Estimates for ideal, clean interfaces

compound & method & work of separation [J/m²] \\
\hline
TiSb2(101) (I4/mcm) deposited on Ta4AlC3(0001) (P63/mmc) & ML-estimated r²SCAN+rVV10 & 3.28 \\